Properties predicted by machine learning (not first-principles results).

Q: What does ML-r²SCAN give for SbRh3O8 (space group P6_3mc)?
A: The formation energy is -1.00 eV/atom.

Q: What does ML-HSE give for Ba2Si3Bi2H4O10 (space group I4mm)?
A: The predicted band gap is 4.28 eV.